Calculated results with some random noise added

A nitrogen dopant on an oxygen site neighboring an yttrium dopant on an aluminum site (N_O–Y_Al) in alpha-Al2O3 was studied in approximate HSE (remark: N_O–Y_Al(+4) may not be converged; the host may rearrange around N_O–Y_Al(+4); N_O(+4) may not be converged), where its pair binding energy (p-type limit, E_F = E_v, energy released on pairing) equals 0.74 eV.
A vacancy of Ga next to interstitial H in wurtzite GaN [P63mc] was studied in approximate HSE, where its pair binding energy ((V_Ga-H_i)[0] formed from V_Ga[-1] + H_i[+1], energy released on pairing) equals 3.2 eV.
Within approximate HSE, a gallium dopant on a silicon site neighboring a tin dopant on a silicon site (Ga_Si–Sn_Si) in alpha-quartz O2Si is found to have a pair binding energy ((Ga_Si-Sn_Si)[0] formed from Ga_Si[0] + Sn_Si[0], energy released on pairing) of -0.32 eV.
Within approximate HSE, an oxygen-site vacancy neighboring hydrogen in an interstitial position (V_O–H_i) in anatase O2Ti (remark: the atom fills the vacancy) is found to have a pair binding energy ((V_O-H_i)[+1] formed from V_O[+2] + H_i[+1] + 2 e⁻, energy released on pairing) of 0.49 eV.
Within approximate HSE, a hafnium dopant on a silicon site neighboring a silicon-site vacancy (Hf_Si–V_Si) in β-N4Si3 (remark: Hf_Si–v_Si(-4) may not be converged; Hf_Si–v_Si can rearrange into a lower defect; v_Si(-4) may not be converged; v_Si can rearrange into a lower defect) is found to have a pair binding energy ((Hf_Si-V_Si)[-4] formed from Hf_Si[0] + V_Si[-4], energy released on pairing) of 2.05 eV.
A silicon dopant on a zirconium site neighboring an oxygen interstitial (Si_Zr–O_i) in monoclinic O2Zr [P21/c, monoclinic] was studied in approximate HSE, where its pair binding energy ((Si_Zr-O_i)[+1] formed from Si_Zr[0] + O_i[+1], energy released on pairing) equals 1.32 eV.
A silicon dopant on a gallium site neighboring an oxygen-site vacancy (Si_Ga–V_O) in beta-Ga2O3 was studied in approximate HSE (remark: Si_Ga–v_O(+3) has rearranged away from the named sites), where its pair binding energy (Fermi level at the host's own trapped hole's level, energy released on pairing) equals -0.38 eV.
Germanium on a lattice site neighboring oxygen in an interstitial position (Ge_Si–O_i) in c-Si was studied in approximate HSE, where its pair binding energy (neutral pair from neutral constituents, energy released on pairing) equals 0.47 eV.
A strontium dopant on a hafnium site neighboring a zirconium dopant on a hafnium site (Sr_Hf–Zr_Hf) in baddeleyite-type HfO2 was studied in approximate HSE (remark: the host may rearrange around Sr_Hf–Zr_Hf(+1); the host may rearrange around Sr_Hf(+1)), where its pair binding energy ((Sr_Hf-Zr_Hf)[+1] formed from Sr_Hf[+1] + Zr_Hf[0], energy released on pairing) equals -0.41 eV.
An aluminum dopant on a gallium site neighboring hydrogen in an interstitial position (Al_Ga–H_i) in GaInO4Zn [P2/m, monoclinic] (an ordered alloy) was studied in approximate HSE, where its pair binding energy (p-type limit, E_F = E_v, energy released on pairing) equals 0.12 eV.
An indium dopant on a gallium site neighboring a sulfur dopant on an arsenic site (In_Ga–S_As) in ZB AsGa was studied in approximate HSE, where its pair binding energy (p-type limit, E_F = E_v, energy released on pairing) equals 0.09 eV.
B on C's site next to Si on C's site in C [Fd-3m] was studied in approximate HSE, where its pair binding energy (n-type limit, E_F = E_c, energy released on pairing) equals -1.17 eV.
A fluorine dopant on an oxygen site neighboring a silicon dopant on a hafnium site (F_O–Si_Hf) in HfO4Zr [Pc, monoclinic] (an ordered alloy) was studied in approximate HSE, where its pair binding energy ((F_O-Si_Hf)[+1] formed from F_O[+1] + Si_Hf[0], energy released on pairing) equals 0.95 eV.
A magnesium dopant on a titanium site neighboring a sodium dopant on a strontium site (Mg_Ti–Na_Sr) in antiferrodistortive O3SrTi was studied in approximate HSE (remark: sensitive to the host's soft mode; the perfect host can distort, which the reference lacks; the host may rearrange around Mg_Ti–Na_Sr(0); the host may rearrange around Mg_Ti(0)), where its pair binding energy (neutral pair from neutral constituents, energy released on pairing) equals 0.59 eV.
A carbon interstitial neighboring fluorine in an interstitial position (C_i–F_i) in 4H-CSi was studied in approximate HSE (remark: the host may rearrange around C_i–F_i(+1)), where its pair binding energy (E_F = E_v + E_g/2, energy released on pairing) equals 1.95 eV.
A silicon dopant on an indium site neighboring hydrogen in an interstitial position (Si_In–H_i) in CuAu-type As2GaIn (an ordered alloy) was studied in approximate HSE, where its pair binding energy ((Si_In-H_i)[+2] formed from Si_In[+1] + H_i[+1], energy released on pairing) equals -0.25 eV.